Machine-learning estimates, not calculations

[ML-DFT (r2SCAN)] HfO2 (P21/c), Fe migration by the interstitial mechanism, monoclinic, charge 0: migration barrier = 2.32 eV
[ML-predicted DFT (r2SCAN)] fluorite-type CaF2 (Fm-3m, cubic), migration of the Mo interstitial, q = +1: migration barrier = 2.09 eV
[estimated hybrid DFT (HSE06)] rock-salt MgO (Fm-3m, cubic), migration of the C(O)–v(O) pair, q = +2: migration barrier = 2.87 eV
[ML-estimated DFT (r2SCAN)] GaSb (F-43m), vanadium migration by the interstitial mechanism, zinc-blende, charge +1: migration barrier = 0.82 eV
[ML-estimated DFT (r2SCAN)] wurtzite ZnO (P63mc, hexagonal), migration of the B interstitial, q = +1: migration barrier = 1.06 eV
[ML-estimated DFT (r2SCAN)] θ-Al2O3 (C2/m, monoclinic), migration of the Sb interstitial, q = +1: migration barrier = 0.53 eV
[ML-estimated hybrid DFT (HSE06)] diamond-cubic Si (Fd-3m, cubic), migration of the Pt interstitial, q = +2: migration barrier = 0.82 eV
[ML-estimated DFT (r2SCAN)] 3C-SiC (F-43m, cubic), migration of the Ni(Si)–v(Si) pair, q = 0: migration barrier = 4.75 eV